monoclinic Sn15ZrZn8O40 (No. 6)
functional: ML-r2SCAN
electron effective mass: 0.270 m_0

YZrNbO6 (Pban)
functional: ML-r²SCAN+rVV10, without spin-orbit coupling, over all directions
electron effective mass: 2.8 m_0